Estimates from a network trained on simulations for known or invented materials.

When BaCu2Se2(001) (Pnma) with an AlTaO4(010) (Pbcn) overlayer is calculated with ML-r2SCAN+rVV10 with HSE06 band edges, the valence-band edge of AlTaO4 above that of BaCu2Se2 is -3.12 eV.
We ran ML-r2SCAN meta-GGA on rhombohedral Ta7V7Cu31Hg2Pd2 in R3m and found that its bulk modulus is 171 GPa.
We ran ML-HSE06 + SOC on ZnS0.5Te0.5/In0.4375Al0.375Ga0.1875As on GaAs(110) (remark: this method failed a lab check) and found that its valence-band edge of ZnS0.5Te0.5 above that of In0.4375Al0.375Ga0.1875As is -0.47 eV.
We ran ML-r2SCAN meta-GGA on PdGe on 4H-SiC(0001) and found that its interface energy per unit area is 1.59 J/m2.
We ran ML-r2SCAN+U on Pd2CoMnO6 in P21/c (at 300 K) and found that its κL (isotopically pure) is 22.4 W/mK.
When the (10-17) surface of Na3Sc3Zr2O6N2 in R-3m is calculated with ML-r2SCAN+rVV10, the surface energy is 1.20 J/m2.
When Na6Cu6Mn4Cr3S18 in P-1 is calculated with ML-r2SCAN meta-GGA, the shear modulus is 26.0 GPa.
We ran ML-HSE06 hybrid DFT on orthorhombic RbNbO4 (rubidium niobium oxide) in Pmc2_1 and found that its optical permittivity ε_opt is 3.06.
We ran ML-r2SCAN meta-GGA on amorphous aluminum scandium magnesium oxide (Al0.63Sc0.19Mg0.18O1.41) (remark: a learned potential made the glass) and found that its formation energy per atom is -3.19 eV atom⁻¹.
When a (201)-oriented surface of monoclinic Cu-In compound CuIn in C2/m is calculated with ML-r2SCAN+rVV10, the E_vac − EF is 4.30 eV.
We ran ML-r2SCAN+rVV10 with HSE06 band edges on K(110) on top of antifluorite-structured Li2O(111) and found that its φBn is 3.52 eV.
When an O-on-Te antisite defect in triclinic terbium oxytelluride (Tb2O2Te) in P-1 is calculated with ML-r2SCAN with HSE06 band edges (remark: further charges may be stable; 4f levels left out), the (-1/0) charge transition level above the VBM is 2.06 eV.
We ran ML-r2SCAN+rVV10 on monoclinic Rb3NpV2Te6 (rubidium neptunium vanadium telluride) in C2/m and found that its heat of formation is -1.02 eV atom⁻¹.
When the interface of LaInO3 with BaSnO3 grown on PbHfO3(001) is calculated with an ML model of a dielectric-dependent hybrid + SOC (remark: this method failed a lab check), the conduction-band edge of BaSnO3 above that of LaInO3 is -2.37 eV.
We ran ML-r2SCAN+rVV10 on amorphous silicon aluminum boron oxide (Si0.57Al0.31B0.12O1.785) (remark: a learned potential made the glass) and found that its formation energy per atom is -2.95 eV atom⁻¹.
When a single Mg ↔ Ga site swap in rhombohedral MgGaAsS in R3m (charge: 0) is calculated with ML-r2SCAN meta-GGA, the defect formation energy E_form of a closely spaced antisite pair is 1.31 eV.
When a-HfO2 with a PtSi3 metal gate, interfacial oxygen 4.5 nm⁻² is calculated with ML-r2SCAN meta-GGA (remark: a learned potential made the glass), the unrelaxed W_sep is 3.20 J/m2.
When tetragonal LaMnCuP2 (lanthanum manganese copper phosphide) in I-4m2 is calculated with ML-HSE06 hybrid DFT, the estimated energy band gap is 0.00 eV.
When trigonal Ba2YAlO6 (barium yttrium aluminum oxide) in P-31m is calculated with ML-r2SCAN meta-GGA, the static dielectric constant is 22.4.
We ran ML-r2SCAN meta-GGA on a-B-P-Ni (37 at.% P and 13 at.% Ni, balance B) (remark: a learned potential made the glass) and found that its density ρ is 4.37 g/cm^3.
We ran ML-r2SCAN+rVV10 on the (100) surface of MnAs2Se4 in C2/m and found that its valence band maximum below the vacuum level is 4.86 eV.
When the Te vacancy in triclinic ScIn2Ga3Te9 (scandium indium gallium telluride) in P1 (at the allowed chemical potentials that minimize its formation energy) is calculated with ML-r2SCAN+rVV10 with HSE06 band edges (remark: further charges may be stable), the formation energy (EF = Eg/2) is 1.52 eV.
We ran ML-r2SCAN meta-GGA on hexagonal CsRb14Tl27Si3W5 in P-62m and found that its estimated energy band gap is 0.00 eV.
We ran ML-HSE06 hybrid DFT on orthorhombic Tl-Sr-In compound TlSr2In2 in Cmcm and found that its estimated energy band gap is 0.00 eV.
We ran ML-r2SCAN meta-GGA on a (10-11)-oriented surface of hexagonal Dy-Li compound DyLi2 in P6/mmm and found that its E_vac − EF is 3.11 eV.
When amorphous W51Pb35Ga14 oxide is calculated with ML-r2SCAN with HSE06's shift (remark: a learned potential made the glass; this method failed a lab check), the estimated optical band gap Eg from the Tauc plot is 3.99 eV.
When a (10-1)-oriented surface of monoclinic Rb3TiSiP2S11 in C2/m (from the bulk band edges) is calculated with ML-r2SCAN+rVV10, the valence band maximum below the vacuum level is 5.03 eV.
We ran ML-r2SCAN meta-GGA on a (100)-oriented surface of tetragonal K2BeSnS4 (potassium beryllium tin sulfide) in I-4 and found that its valence band maximum below the vacuum level is 6.11 eV.
When a-Se-As-S-Sb (11 at.% As, 11 at.% S and 8 at.% Sb, balance Se) is calculated with ML-r2SCAN+rVV10 (remark: a learned potential made the glass), the formation energy per atom is 0.02 eV atom⁻¹.
When monoclinic Tm3GaFe5O14 (thulium gallium iron oxide) in C2 is calculated with ML-r2SCAN meta-GGA, the electron effective mass is 3.3 m_e.
We ran ML-HSE06 hybrid DFT on cubic Ra2MnWO6 (radium manganese tungsten oxide) in Fm-3m and found that its optical permittivity ε_opt is 4.37.
We ran ML-r2SCAN+rVV10 on Mg2Y2Te2S3 in P-3m1 and found that its estimated energy band gap is 1.86 eV.